Output of a DFT surrogate (not calculations).

formula  functional  contact potential difference (CPD) [eV]
C2/m Ni3Sn4(100) on Fm-3m titanium nitride (100)  ML-r2SCAN+rVV10  1.4